A fitted model's guesses for possibly hypothetical materials.

[ML-r²SCAN with HSE06 band edges] VLuO4 (I41/a), interstitial vanadium (remark: further charges may be stable): transition level above valence band (+1/0) = 3.07 eV